| Formula | Symmetry | Functional | Result |
|---|---|---|---|
| mercury in ruthenium at 900 K | - | ML-r2SCAN | Gibbs free energy of grain boundary segregation -0.9 eV |
| AlMnO₃(01-12) surface | R-3, no. 148 | ML-r2SCAN | surface energy per unit area 1.4 J/m^2 |